Formula; Symmetry; Theory; Result
PbF4; P21/c; ML-r2SCAN+rVV10 shifted to the HSE06 gap; direct contribution to the absorption coefficient at 589 nm 0.0 per μm
CaZrSi2O7; C2, #5; ML-DFT (r2SCAN); θD 613 K